Learned estimates of DFT results (not calculations).

With ML-DFT (r2SCAN), we obtain for Cu1 Ir15 in P-6m2 a mean sound speed of 3.18 km/s.